Estimates, from a fitted model

ML-estimated fundamental gap [eV]
In2CuH8 | 3.3
Cs2SnCl4.7Br1.3 | 4.1
La3P0.92As0.08O8H3 | 5.8
Y2CdTe4 (space group #62) | 1.2
Na0.43Pb0.998Ce0.001PO4.571 | 3.2
BeBiBrO2 | 3.5
Sr2DySbO6 | 4.0
Mn0.8Eu0.2Te (space group #225) | 1.3
KTa3O8 | 4.1
NaSmS3 | 2.3
Dy(InSe2)3 | 1.1
O7SbDy0.4Tb2.6 | 4.5
KY(BrO3)4 | 5.1
Ga1.87In0.13ZnO4 | 4.3
Cs0.87Tl0.13Sb4F13 | 5.1
S0.06Li2.94LaBi2 | 0.26